Estimates, from a fitted model

Columns: ML-estimated band gap E_g [eV]; ML-estimated highest phonon frequency [wavenumbers]; ML-estimated thermal conductivity κ [W/(m K)]; ML-estimated linear thermal expansion coefficient [ppm/°C]
Mg0.11Ni0.89TiO3: 2.61, 740, 4.3, 9.7
K2Cd(GeSe3)2: 2.19, 315, 0.72, 19.5
RbGdAl3H3O8: 6.08, 2013, 1.9, 10.1
Ag2SiS3: 2.77, 580, 0.27, 9.7
MnZn(PtO2)2: 1.41, 662, 6.9, 7.2
Rb2Te2WO10: 3.00, 926, 1.9, 11.9
Bi2SeCl2O11: 4.30, 1050, 1.0, 23.9
Cs3Sb2F9: 5.22, 532, 0.69, 31.8